Machine-learning estimates, not calculations

With surrogate r2SCAN+rVV10, we obtain for hexagonal LiO(11-20) on an orthorhombic AlGaN2(100) [wurtzite (11-20)] substrate a work of separation of 1.75 J m⁻².
Calculations on tetragonal Ta3B2(100) on a δ-ZnCl2(110) substrate with surrogate r2SCAN+rVV10 (remark: this method failed a lab check: work of separation) yield a work of separation of 1.72 J m⁻².
Calculations on orthorhombic FeB(001) on a trigonal SrGeTeO6(11-20) substrate with surrogate r2SCAN+rVV10 (remark: this method failed a lab check: work of separation) yield a work of separation of 2.93 J m⁻².
Calculations on cubic NiMnSb(110) on an orthorhombic LaYO3(110) substrate with surrogate r2SCAN+rVV10 (remark: this method failed a lab check: work of separation) yield a work of separation of 1.17 J m⁻².
Calculations on cubic VH2(110) on a hexagonal Y5Ge3(0001) substrate with surrogate r2SCAN+rVV10 yield a work of separation of 2.32 J m⁻².
With surrogate r2SCAN+rVV10, we obtain for monoclinic ScAl3N4(010) [wurtzite (11-20)] on an α-BiNbO4(010) substrate a work of separation of 1.6 J m⁻².
With surrogate r2SCAN+rVV10, we obtain for cubic ThN(110) on a c-BN(110) substrate (remark: this method failed a lab check: work of separation) a work of separation of 2.09 J m⁻².
With surrogate r2SCAN+rVV10, we obtain for tetragonal Hf3Si2(110) on a tetragonal WSi2(001) substrate a work of separation of 4.29 J m⁻².
With surrogate r2SCAN+rVV10, we obtain for P213 CoSi(100) on Imm2 Cu2GeTe3(010) a work of separation of 1.32 J m⁻².
With surrogate r2SCAN+rVV10, we obtain for Fm-3m HgPo(110) on F-43m InAs(110) (remark: this method failed a lab check: work of separation) a work of separation of 0.97 J m⁻².
With surrogate r2SCAN+rVV10, we obtain for I4/mmm Pt2Si(101) on R-3m RbHoO2(0001) (remark: this method failed a lab check: work of separation) a work of separation of 0.54 J m⁻².
With surrogate r2SCAN+rVV10, we obtain for cubic LaS(100) on an orthorhombic InI(010) substrate (remark: this method failed a lab check: work of separation) a work of separation of 0.66 J m⁻².
With surrogate r2SCAN+rVV10, we obtain for C2/m Pt3Si(10-1) on Pm-3m TmMg(100) a work of separation of 4.37 J m⁻².
With surrogate r2SCAN+rVV10, we obtain for cubic CoGa(110) on an orthorhombic Sr2PdO3(001) substrate (remark: this method failed a lab check: work of separation) a work of separation of 0.9 J m⁻².
With surrogate r2SCAN+rVV10, we obtain for hexagonal Zr(0001) on a cubic CaO(100) substrate (remark: this method failed a lab check: work of separation) a work of separation of 1.11 J m⁻².
Calculations on rock-salt NaI(100) on a cubic PbSe(100) substrate with surrogate r2SCAN+rVV10 yield a work of separation of 0.47 J m⁻².
With surrogate r2SCAN+rVV10, we obtain for cubic CoSi2(111) on an orthorhombic CaSO4(001) substrate (remark: this method failed a lab check: work of separation) a work of separation of 0.39 J m⁻².
Calculations on Be(0001) on TiO2(001) (anatase structure) with surrogate r2SCAN+rVV10 (remark: this method failed a lab check: a work of adhesion's change between two substrates) yield a work of separation of 1.31 J m⁻².
Calculations on cubic CaSe(100) on a stannite Cu2CdSnTe4(001) substrate with surrogate r2SCAN+rVV10 yield a work of separation of 0.61 J m⁻².
With surrogate r2SCAN+rVV10, we obtain for L12 Ni3Si(111) on a trigonal PtSe2(0001) substrate a work of separation of 1.45 J m⁻².
Calculations on the interface between Cu(001) and rock salt-type KCl(001) with surrogate r2SCAN+rVV10 (remark: this method failed a lab check: a work of adhesion's change between two substrates) yield a work of separation of 0.4 J m⁻².
With surrogate r2SCAN+rVV10, we obtain for fcc Au(100) on a trigonal BaMg2Bi2(10-11) substrate (remark: this method failed a lab check: work of separation) a work of separation of 1.4 J m⁻².
Calculations on zircon-type HfSiO4(101) on a monoclinic HfSe3(001) substrate with surrogate r2SCAN+rVV10 yield a work of separation of 0.45 J m⁻².
Calculations on tetragonal Ti5Si4(001) on a rock-salt MgO(100) substrate with surrogate r2SCAN+rVV10 (remark: this method failed a lab check: work of separation) yield a work of separation of 1.18 J m⁻².